Task: estimate the ML-DFT (r2SCAN) result for SrNi2Rh2 [Cmcm].
Answer: R(450 nm) 58 %

Q: What does ML-DFT (r2SCAN) give for Hf4Cu7Ge6 [Im-3m]?
A: The DOS(EF) (with SOC) is 0.33 per eV per atom.